Values estimated by a neural network for possibly hypothetical materials

When CsRbIn2Se4 (R3) is calculated with ML-HSE06, the predicted band gap E_g is 2.7 eV.

We ran ML-HSE06 on Cs3Pb2Cl7 (I4/mmm) and found that its predicted band gap E_g is 3.1 eV.

We ran ML-HSE06 on Mn2Ni3Te5 (Ia-3d) and found that its predicted band gap E_g is 0.0 eV.

When CoGa8Sn7F40 (C2) is calculated with ML-DD-RSH-CAM with spin-orbit coupling, the predicted band gap E_g is 6.3 eV.